Surrogate-model predictions

Q: What does ML-estimated HSE give for a nearest-neighbor Ca_{Hf}–N_{O} pair in polar orthorhombic hafnium oxide (space group #29)?
A: The binding energy (positive if they attract) (Fermi level at the conduction band's bottom) is -0.67 eV.

Task: estimate the ML-HSE result for O on N's site next to interstitial C in wurtzite GaN (space group P63mc).
Answer: binding energy (positive if they attract) (O_N(+1) + C_i(-1) + e⁻ → O_N–C_i(-1)) 1.29 eV

Q: What does ML-HSE give for a nearest-neighbor Ge_{Zr}–Si_{Zr} pair in monoclinic zirconia?
A: The binding energy (positive if they attract) (Fermi level at the conduction band's bottom) is -0.24 eV.

Task: estimate the ML-HSE result for Fe on In's site next to Zn on In's site in bixbyite In2O3 (space group Ia-3).
Answer: binding energy (positive if they attract) (Fe_In(0) + Zn_In(0) → Fe_In–Zn_In(0)) 0.45 eV

Task: estimate the ML-predicted HSE result for a nearest-neighbor Fe_{Hf}–P_{O} pair in HZO (space group #7) (ordered alloy).
Answer: binding energy (positive if they attract) (Fe_Hf(-1) + P_O(-1) → Fe_Hf–P_O(-2)) 0.55 eV

Task: estimate the estimated HSE result for a nearest-neighbor Fe_{Mo}–Ta_{Mo} pair in 2H-molybdenum disulfide (space group #194).
Answer: binding energy (positive if they attract) (Fermi level at the conduction band's bottom) -0.11 eV

Task: estimate the ML-estimated HSE result for Hf on Ge's site next to Sn on Ge's site in alpha-quartz GeO2 (space group P3121).
Answer: binding energy (positive if they attract) (Hf_Ge(0) + Sn_Ge(0) → Hf_Ge–Sn_Ge(0)) -0.07 eV

Task: estimate the ML-estimated HSE result for a nearest-neighbor Cl_{O}–P_{Sr} pair in antiferrodistortive strontium titanate.
Answer: binding energy (positive if they attract) (Cl_O(+1) + P_Sr(+3) → Cl_O–P_Sr(+4)) 0.29 eV

Task: estimate the ML-HSE result for a nearest-neighbor F_{C}–Fe_{i} pair in 4H-silicon carbide (space group #186).
Answer: binding energy (positive if they attract) (F_C(+2) + Fe_i(+1) → F_C–Fe_i(+3)) 0.22 eV

Task: estimate the ML-HSE result for a defect pair of a Si atom occupying a Ti lattice site and the vanadium interstitial in rutile (titanium dioxide).
Answer: binding energy (positive if they attract) (between neutral defects) 0.32 eV

Q: What does ML-predicted HSE give for As on O's site next to interstitial Cl in theta-Al2O3 (space group C2/m)?
A: The binding energy (positive if they attract) (As_O(+1) + Cl_i(+1) → As_O–Cl_i(+2)) is 1.02 eV.

Q: What does ML-HSE give for a nearest-neighbor Mg_{In}–S_{As} pair in CuAu-I ordered InGaAs2 (ordered alloy)?
A: The binding energy (positive if they attract) (Mg_In(-1) + S_As(+1) → Mg_In–S_As(0)) is 0.56 eV.

Q: What does surrogate HSE give for a nearest-neighbor N_{i}–Si_{i} pair in silicon?
A: The binding energy (positive if they attract) (between neutral defects) is 3.02 eV.

Task: estimate the surrogate HSE result for Si on Ge's site next to Y on Ge's site in diamond-cubic Ge (space group Fd-3m).
Answer: binding energy (positive if they attract) (Fermi level at the conduction band's bottom) 0.04 eV

Task: estimate the surrogate HSE result for a nearest-neighbor B_{La}–Zn_{La} pair in A-lanthanum oxide.
Answer: binding energy (positive if they attract) (B_La(0) + Zn_La(0) → B_La–Zn_La(0)) 0.62 eV

Q: What does ML-HSE give for a nearest-neighbor As_{O}–Na_{Zn} pair in zinc oxide?
A: The binding energy (positive if they attract) (Fermi level at the conduction band's bottom) is -0.8 eV.